# Output of a DFT surrogate

Calculations on Ba3Pd2Ni (Pnma, No. 62) with ML-r2SCAN yield a resistivity times mean free path along worst axis of 80 ×10⁻¹⁶ Ω m².
With ML-r2SCAN, we obtain for SrCa4Zn5 (P4/mmm, No. 123) a resistivity times mean free path along worst axis of 15.0 ×10⁻¹⁶ Ω m².